ZnTiO₃(0001) with a Ti(0001) overlayer; ML-r2SCAN+rVV10 (remark: this method failed a lab check); work of separation: 3.01 J/m²
Pt-terminated PtCoO₂(0001) with a K(110) overlayer; ML-r2SCAN+rVV10 (remark: this method failed a lab check); work of separation: 2.13 J/m²
BeO(101̄0) with a Bi(0001) overlayer; ML-r2SCAN+rVV10 (remark: this method failed a lab check); work of separation: 0.26 J/m²
Ca-terminated CaZrO₃(010) with a K(110) overlayer; ML-r2SCAN+rVV10 (remark: this method failed a lab check); work of separation: 0.37 J/m²
KCl(110) with a Ga(010) overlayer; ML-r2SCAN+rVV10 (remark: this method failed a lab check); work of separation: 0.31 J/m²
LaOBr(001) with a Fe(110) overlayer; ML-r2SCAN+rVV10 (remark: this method failed a lab check); work of separation: 0.55 J/m²
Sr-terminated SrSnO₃(010) with an Ag(001) overlayer; ML-r2SCAN+rVV10 (remark: this method failed a lab check); work of separation: 0.70 J/m²
NbB(010) with a Pd(001) overlayer; ML-r2SCAN+rVV10 (remark: this method failed a lab check); work of separation: 4.94 J/m²
MoN-terminated MoN(112̄0) with a Pt(111) overlayer; ML-r2SCAN+rVV10 (remark: this method failed a lab check); work of separation: 3.78 J/m²
TiC(110) with a Nb(110) overlayer; ML-r2SCAN+rVV10 (remark: this method failed a lab check); work of separation: 5.36 J/m²
Al-terminated V₂AlC(0001) with a Pt(001) overlayer; ML-r2SCAN+rVV10 (remark: this method failed a lab check); work of separation: 5.20 J/m²
MgSiN₂(010) with a Ni(111) overlayer; ML-r2SCAN+rVV10 (remark: this method failed a lab check); work of separation: 2.17 J/m²
Co-terminated CoSi(111) with a Pd(111) overlayer; ML-r2SCAN+rVV10 (remark: this method failed a lab check); work of separation: 3.85 J/m²
Cd(0001) on SiO2(110) (rutile structure); ML-r2SCAN+rVV10 (remark: this method failed a lab check); work of separation: 0.52 J/m²
TaSi₂(0001) with a RuAl(110) overlayer; ML-r2SCAN+rVV10 (remark: this method failed a lab check); work of separation: 4.71 J/m²
NiSi(210) with a Ni(001) overlayer; ML-r2SCAN+rVV10 (remark: this method failed a lab check); work of separation: 4.06 J/m²
YAlO₃(010) with a Pt(111) overlayer; ML-r2SCAN+rVV10 (remark: this method failed a lab check); work of separation: 1.87 J/m²
MoB(110) with a Sb(0001) overlayer; ML-r2SCAN+rVV10 (remark: this method failed a lab check); work of separation: 1.25 J/m²
MgSiN₂(100) with an Ag(111) overlayer; ML-r2SCAN+rVV10 (remark: this method failed a lab check); work of separation: 1.32 J/m²
Ca(111) on TiB(101) (FeB structure); ML-r2SCAN+rVV10 (remark: this method failed a lab check); work of separation: 2.19 J/m²
corundum-structured Al₂O₃(0001) with a La(111) overlayer; ML-r2SCAN+rVV10 (remark: this method failed a lab check); work of separation: 1.72 J/m²
diamond-structured C(001) with a Co(0001) overlayer; ML-r2SCAN+rVV10 (remark: this method failed a lab check); work of separation: 3.77 J/m²
Hf-terminated SrHfO₃(010) with a Zr(0001) overlayer; ML-r2SCAN+rVV10 (remark: this method failed a lab check); work of separation: 2.01 J/m²
Ta(110) on HfGeO4(001) (scheelite structure); ML-r2SCAN+rVV10 (remark: this method failed a lab check); work of separation: 2.92 J/m²